a-Ga₀.₀₆P₀.₂₇Se₀.₆₇
functional: ML-r2SCAN with HSE06's shift
remark: a learned potential made the glass; this method failed a lab check
predicted Tauc gap: 1.68 eV

a-Si₀.₅₅Zr₀.₂₆Ga₀.₁₆Mg₀.₀₃O₁.₈₉
functional: ML-r2SCAN with HSE06's shift
remark: a learned potential made the glass; this method failed a lab check
predicted Tauc gap: 5.73 eV

a-As₀.₆₆Sb₀.₀₈Se₀.₂₆
functional: ML-r2SCAN with HSE06's shift
remark: a learned potential made the glass; this method failed a lab check
predicted Tauc gap: 0.93 eV

a-Mg₀.₃₇Te₀.₃₄P₀.₂₉O₁.₇₇₅
functional: ML-r2SCAN with HSE06's shift
remark: a learned potential made the glass; this method failed a lab check
predicted Tauc gap: 4.19 eV

amorphous B26Sb18Te40Se16
functional: ML-r2SCAN with HSE06's shift
remark: a learned potential made the glass; this method failed a lab check
predicted Tauc gap: 1.09 eV

a-La₀.₆₁Si₀.₂₃Hf₀.₁₆O₁.₆₉₅
functional: ML-r2SCAN with HSE06's shift
remark: a learned potential made the glass; this method failed a lab check
predicted Tauc gap: 5.61 eV

amorphous Se76Si24 oxide
functional: ML-r2SCAN with HSE06's shift
remark: a learned potential made the glass; this method failed a lab check
predicted Tauc gap: 4.49 eV

a-Ge₀.₃₂As₀.₂₃Se₀.₂₆S₀.₁₉
functional: ML-r2SCAN with HSE06's shift
remark: a learned potential made the glass; this method failed a lab check
predicted Tauc gap: 1.19 eV